Machine-learning estimates, not calculations

[ML-estimated HSE06] wurtzite AlN, boron–tin complex (B_Al–Sn_Al): binding energy (positive if they attract) (B_Al(0) + Sn_Al(+1) → B_Al–Sn_Al(+1)) = 0.21 eV
[estimated HSE06] monoclinic Ga2O3, lithium–scandium complex (Li_Ga–Sc_Ga): binding energy (positive if they attract) (between neutral defects) = 0.18 eV
[ML-estimated r2SCAN] In2O3 in Ia-3, Co migration by the interstitial mechanism, bixbyite, charge +1: migration barrier = 0.85 eV
[estimated HSE06] monoclinic ZrO2 in P21/c, Se on O's site next to Sr on Zr's site (remark: shallow levels aren't counted): transition level above valence band (0/-2) = 2.22 eV
[ML-predicted HSE06] 2H-MoS2 in P63/mmc, N on S's site next to a vacancy of Mo: binding energy (positive if they attract) (Fermi level at the valence band's top) = 0.45 eV
[estimated HSE06] 2H-WS2 in P63/mmc, I on S's site next to Mo on W's site: binding energy (positive if they attract) (Fermi level at the conduction band's bottom) = -0.06 eV
[ML-predicted HSE06] sinoite (Si2N2O), boron–fluorine complex (B_Si–F_N) (remark: shallow levels aren't counted): transition level below conduction band (+1/-1) = 2.21 eV
[estimated HSE06] rhombohedral perovskite LaAlO3, iron–manganese complex (Fe_La–Mn_La): binding energy (positive if they attract) (Fermi level at the conduction band's bottom) = -0.14 eV
[ML-HSE06] β-Si3N4, sodium–vacancy complex (Na_Si–V_Si) (remark: shallow levels aren't counted): transition level below conduction band (-3/-4) = 2.44 eV
[ML-estimated r2SCAN] polar orthorhombic HfO2, palladium hopping between interstitial positions, singly positive: migration barrier = 1.72 eV
[ML-r2SCAN] zinc blende GaP, manganese hopping between interstitial positions, doubly positive: migration barrier = 0.9 eV
[ML-HSE06] wurtzite GaN, lutetium–copper complex (Lu_Ga–Cu_i): binding energy (positive if they attract) (Fermi level at mid-gap) = 0.28 eV
[surrogate HSE06] alpha-Al2O3, calcium–hafnium complex (Ca_Al–Hf_Al): binding energy (positive if they attract) (Ca_Al(0) + Hf_Al(+1) → Ca_Al–Hf_Al(+1)) = 0.4 eV
[surrogate r2SCAN] TiSi2 in Fddd, Pd migration by the vacancy mechanism, C54, on Si's site, paired with a vacancy of Si: migration barrier = 1.27 eV
[ML-HSE06] low quartz (SiO2), bromine–chromium complex (Br_O–Cr_i) (remark: shallow levels aren't counted): transition level below conduction band (+3/+2) = 6.1 eV
[surrogate r2SCAN] zinc blende ZnTe, phosphorus hopping between interstitial positions, singly negative: migration barrier = 0.67 eV
[ML-HSE06] zinc blende AlAs, lithium–magnesium complex (Li_Al–Mg_Al) (remark: shallow levels aren't counted): transition level above valence band (0/-1) = 0.13 eV
[estimated HSE06] diamond-cubic Ge in Fd-3m, In on Ge's site next to Zn on Ge's site (remark: shallow levels aren't counted): transition level above valence band (-1/-2) = 0.33 eV
[estimated HSE06] fluorite-type CaF2, diffusion of the Ge_Ca-V_Ca complex, doubly negative: migration barrier = 1.72 eV
[surrogate HSE06] tetragonal SnO, hafnium hopping between interstitial positions, doubly positive: migration barrier = 1.43 eV
[ML-HSE06] diamond cubic Si in Fd-3m, No. 227, pair made of arsenic at a substitutional site and vanadium in an interstitial position (remark: shallow levels aren't counted): transition level above valence band (+1/0) = 0.82 eV
[ML-predicted r2SCAN] BeO in P63mc, Ta migration by the interstitial mechanism, wurtzite, charge +2: migration barrier = 2.21 eV
[estimated HSE06] cubic Sc2O3 in Ia-3, Na on Sc's site next to interstitial Li: binding energy (positive if they attract) (Fermi level at the conduction band's bottom) = 0.43 eV
[surrogate HSE06] cubic Y2O3 in Ia-3, Sn on Y's site next to interstitial H: binding energy (positive if they attract) (Sn_Y(+1) + H_i(-1) → Sn_Y–H_i(0)) = 0.88 eV